All values below are estimates from a machine-learned model of what the named method would give, not calculations or measurements. Some random noise has been added.

The surrogate r2SCAN+rVV10 relaxed separation work (lower of the values for leaving the impurity on the film or on the substrate) for Cu(111) on HfGeO4(001) with carbon at 1/4 monolayer coverage between them (remark: this method failed a lab check: a work of adhesion's change between two substrates) is 0.55 J m-2.
Evaluating the relaxed separation energy per unit area for the Os(0001)/B-terminated TiB2(0001) interface after the addition of 7.2 atoms of fluorine per square nanometre (remark: not checked against measurements) with surrogate r2SCAN gives 0.69 J m-2.
We consider a vacancy of Ge next to Mn on Si's site in zinc-blende SiGe (F-43m, an ordered alloy), for which the surrogate HSE06 pair binding energy (isolated defects minus complex) for neutral pair from neutral constituents is 1.8 eV.
Surrogate HSE06 binding energy for neutral defects (positive means attraction) for a nearest-neighbor P_{Si}–C_{Si} pair in zinc-blende Si0.5Ge0.5 (ordered alloy): 0.2 eV.
The surrogate r2SCAN result for the relaxed work of separation of B-terminated VB2(0001) coated with Ru(0001), with 1/3 ML of carbon at the boundary (remark: not checked against measurements) is 2.7 J m-2.
Within the surrogate HSE06 approximation, the binding energy of the complex for neutral defects (positive = bound) for Be on Ge's site next to interstitial W in zinc-blende SiGe (F-43m, an ordered alloy) takes the value 1.5 eV.
Based on surrogate r2SCAN, the segregation energy per dopant atom for the Sc_i defect at the junction of GdSi2 and Ge(111) (remark: an idealized interface) is estimated at -2.3 eV.
The pair binding energy (isolated defects minus complex) for neutral defects that surrogate HSE06 assigns to Au on Ge's site next to Cd on Si's site in zinc-blende SiGe (F-43m, an ordered alloy) is about 1.0 eV.
Note on the Cr(110)/baddeleyite-structured HfO2(-111) interface with fluorine impurities at 8.0e14 cm⁻² (remark: this method failed a lab check: a work of adhesion's change between two substrates): film-substrate work of separation (including relaxation, with the impurity remaining on the surface where it is more stable) with surrogate r2SCAN+rVV10 is 1.1 J m-2.
Note on B-terminated TaB2(0001) covered first with boron at a dose of 5.4e14 cm^-2 and then with Pb(111) (remark: this method has passed no lab check, and failed one on pairs that react): impurity-modified work of separation with surrogate r2SCAN+rVV10 is about 0.8 J m-2.
Using surrogate r2SCAN, we find that the dopant segregation energy (positive if the dopant prefers the semiconductor interior to every interface site) for carbon on a host lattice site placed at the Zr2Si-on-SiGe(110) interface (remark: an idealized interface) is -1.8 eV.
Density functional theory with surrogate r2SCAN+rVV10 puts the relaxed work of separation for the Ti(0001)/WC-terminated W2C(110) junction incorporating a sheet density of 6.3e14 zirconium atoms per cm² (remark: this method has passed no lab check, and failed one on pairs that react) at about 4.0 J m-2.
At the surrogate HSE06 level, the association energy (energy released on pairing) for neutral pair from neutral constituents for La on Ti's site next to interstitial Li in anatase TiO2 (I41/amd) is 3.3 eV.
If surrogate HSE06 is used for an interstitial molybdenum atom bound to a cluster of two C substituted next to a vacancy in diamond cubic Si (Fd3̄m, cubic), the resulting interstitial binding energy (relative to the existing neutral cluster and a distant neutral interstitial, positive if bound) is about 3.7 eV.
For the binding energy (neutral defects, > 0 is attractive) for an Al interstitial neighboring a Pd interstitial (Al_i–Pd_i) in diamond cubic Si (No. 227), the surrogate HSE06 value is 1.1 eV.
Evaluating the relaxed separation work for the W(110)/B-terminated Mo2B(001) stack with 13.1 zirconium atoms per square nanometre between the layers (remark: this method has passed no lab check, and failed one on pairs that react) with surrogate r2SCAN+rVV10 gives 4.9 J m-2.
In this work, the binding energy of the complex for neutral pair from neutral constituents (energy released on pairing) for a pair made of H at an interstitial site and Si-site Ca in zinc-blende Si0.5Ge0.5 (an ordered alloy) at the surrogate HSE06 level is about 2.1 eV.
For La(001) bonded to GaN(11-20) with 13.2 oxygen atoms per square nanometre in between (remark: not checked against measurements), the work of adhesion (energy per area to part the interface into relaxed surfaces, leaving the impurity where the energy is lower) at the surrogate r2SCAN level of theory is about 0.68 J m-2.
